Surrogate-model predictions

With surrogate r2SCAN+rVV10, we obtain for a film of Pm3̄m Cu₃Au (100) on Pm3̄m PdCu₃ (100) a work of separation of 4.28 J/m². With surrogate r2SCAN+rVV10, we obtain for a film of Fm3̄m Cu (111) on I4/mcm Ta₂Ni (101) a work of separation of 4.06 J/m². Calculations on Pnma TiSi(110) on Cmcm CaPtO3(110) with surrogate r2SCAN+rVV10 (remark: this method failed a lab check: work of separation) yield a work of separation of 4.58 J/m². With surrogate r2SCAN+rVV10, we obtain for a film of Pm3̄m PdCu₃ (110) on P4/mbm KAlF₄ (001) (remark: this method failed a lab check: work of separation) a work of separation of 0.32 J/m². With surrogate r2SCAN+rVV10, we obtain for P3121 GeO2(01-11) on Pm-3m Ca3SnO(110) a work of separation of 2.98 J/m². Calculations on Pm-3m NbRh3(100) on R-3m YOF(0001) with surrogate r2SCAN+rVV10 (remark: this method failed a lab check: work of separation) yield a work of separation of 0.7 J/m². Calculations on a film of P6₃/mcm Sc₅Si₃ (0001) on Pnma HfSi (001) with surrogate r2SCAN+rVV10 yield a work of separation of 2.89 J/m². Calculations on a film of R3̄m CuRhO₂ (101̄4) on I4̄2m Cu₂CdSnTe₄ (101) with surrogate r2SCAN+rVV10 yield a work of separation of 1.24 J/m².